Estimates, from a fitted model

Columns: ML-estimated fundamental band gap [electron volts]; ML-estimated shear modulus [GPa]; ML-estimated thermal conductivity [W/mK]; ML-estimated Debye temperature [K]; ML-estimated formation energy [eV/atom]
Bi₀.₂In₀.₈SeCl is 2.04, 12.8, 0.67, 170, -0.9
NaK₀.₁₂Li₁.₈₈Sb is 1.49, 21.3, 2.3, 313, -0.64
AlHgSbSe is 0.84, 22.8, 1.7, 199, -0.37
Te₃Tl₂Sc₂Se is 0.62, 21.9, 0.9, 178, -1.1
CuP₃ (space group I4₁/a) is 1.31, 49.1, 5.9, 415, -0.15
Co4Ru2O9 is 0.98, 58, 5.2, 432, -1.3
Rb2In2S5 is 2.73, 12.9, 1.0, 190, -1.0
Sr2AlSbO6 is 4.39, 108, 5.3, 591, -2.9